ML-r²SCAN+rVV10 predicts that C12H8As8 (I4_1) has an average electron effective mass of 1.1 m_0.

ML-r²SCAN+rVV10 predicts that BiCa3As (Pmmn) has an average electron effective mass of 0.5 m_0.

ML-r²SCAN+rVV10 gives Ga2Na2Te3 (C2/m) an average electron effective mass of 0.3 m_0.

ML-r2SCAN meta-GGA gives AuSbOS (P2_1) an average electron effective mass of 0.8 m_0.

ML-r2SCAN meta-GGA gives Cu8BeSr7Cl32 (P-1) an average electron effective mass of 28 m_0.

ML-r²SCAN+rVV10 predicts that C10H8AlN4O2 (P-1) has an average electron effective mass of 6 m_0.

ML-r2SCAN meta-GGA gives TiSn2Ga2Ca3O12 (I4_1/acd) an average electron effective mass of 0.6 m_0.

ML-r²SCAN+U gives Os4Co2Sr15O15 (P-1) an average electron effective mass of 7 m_0.

ML-r²SCAN+rVV10 predicts that H13C11S4F (Cm) has an average electron effective mass of 4 m_0.

ML-r2SCAN meta-GGA gives Ti2MgTeC4O15 (P2_1/c) an average electron effective mass of 10 m_0.

ML-r²SCAN+rVV10 predicts that Sn3Sr12Se14S (R3) has an average electron effective mass of 0.7 m_0.

ML-r2SCAN meta-GGA gives Pu3NiCs2O12 (P2_1/m) an average electron effective mass of 5 m_0.